Surrogate-model predictions

surrogate r2SCAN gives C migration by the vacancy mechanism in SiO2 (space group P3221) (α-quartz, on O's site, paired with a vacancy of O, charge +2) a migration barrier of 3.5 eV.
estimated r2SCAN predicts that Nb_{i} diffusion in tetragonal O2Zr (+1 charge state) has a migration barrier of 2.01 eV.
surrogate r2SCAN gives Ru_{i} diffusion in anatase O2Ti (neutral) a migration barrier of 1.3 eV.
ML-predicted HSE06 predicts that Co_{i} diffusion in AlAs (neutral) has a migration barrier of 0.43 eV.